ML estimates for real and hypothetical materials.

formula; theory; remark; result
CdTe0.0625S0.9375/Al0.5625In0.4375As0.4375Sb0.5625 heterostructure (substrate: InP(001)); ML-HSE06 with spin–orbit coupling; this method failed a lab check; CBO (Al0.5625In0.4375As0.4375Sb0.5625 relative to CdS0.9375Te0.0625) 0.9 eV
ZnO/Zn0.9375Mg0.0625O heterostructure (substrate: GaN(0001)); ML-HSE06 with spin–orbit coupling; this method failed a lab check; CBO (Mg0.0625Zn0.9375O relative to ZnO) 0.1 eV
Al0.0625Ga0.9375As0.5P0.0625Sb0.4375/Al0.0625Ga0.9375Sb on In0.3125Ga0.6875Sb(001); ML-HSE06 with spin–orbit coupling; this method failed a lab check; CBO (Al0.0625Ga0.9375Sb relative to Al0.0625Ga0.9375As0.5P0.0625Sb0.4375) 0.4 eV
In0.8125Al0.1875As0.1875Sb0.8125/Cd0.8125Hg0.1875Se heterostructure (substrate: GaSb(001)); ML-HSE06 with spin–orbit coupling; this method failed a lab check; CBO (Hg0.1875Cd0.8125Se relative to In0.8125Al0.1875As0.1875Sb0.8125) -0.6 eV
GaAs/ZnS0.9375Se0.0625 on GaAs(001); ML-HSE06 with spin–orbit coupling; this method failed a lab check; CBO (ZnS0.9375Se0.0625 relative to GaAs) 0.2 eV
Al0.125Ga0.875As0.5625P0.4375/Al0.0625Ga0.9375As0.5625Sb0.4375 on AlSb(001); ML-HSE06 with spin–orbit coupling; this method failed a lab check; CBO (Al0.0625Ga0.9375As0.5625Sb0.4375 relative to Al0.125Ga0.875As0.5625P0.4375) 0.1 eV
AlSb/In0.5Al0.125Ga0.375As heterostructure (substrate: GaAs(001)); ML-HSE06 with spin–orbit coupling; this method failed a lab check; CBO (In0.5Al0.125Ga0.375As relative to AlSb) -0.2 eV
Ge0.6875Si0.3125/Ge0.03125Si0.96875 heterostructure (substrate: Si0.5Ge0.5(001)); ML-HSE06 with spin–orbit coupling; this method failed a lab check; CBO (Si0.96875Ge0.03125 relative to Si0.3125Ge0.6875) -0.5 eV
In0.1875Ga0.8125As/Zn0.375Cd0.1875Mg0.4375S0.375Se0.625 on InP(001); ML-HSE06 with spin–orbit coupling; this method failed a lab check; CBO (Zn0.375Cd0.1875Mg0.4375S0.375Se0.625 relative to In0.1875Ga0.8125As) 0.6 eV
Ga0.4375Al0.5625As/GaAs heterostructure (substrate: Al0.375Ga0.625P(001)); ML-HSE06 with spin–orbit coupling; this method failed a lab check; CBO (GaAs relative to Al0.5625Ga0.4375As) 0.2 eV
Sn0.78125Si0.21875/Ge0.34375Si0.65625 heterostructure (substrate: Ge(001)); ML-HSE06 with spin–orbit coupling; this method failed a lab check; CBO (Si0.65625Ge0.34375 relative to Si0.21875Sn0.78125) -0.4 eV
In0.25Ga0.75As0.75Sb0.25/Al0.0625Ga0.9375As0.4375Sb0.5625 heterostructure (substrate: InAs(001)); ML-HSE06 with spin–orbit coupling; this method failed a lab check; CBO (Al0.0625Ga0.9375As0.4375Sb0.5625 relative to In0.25Ga0.75As0.75Sb0.25) 0.3 eV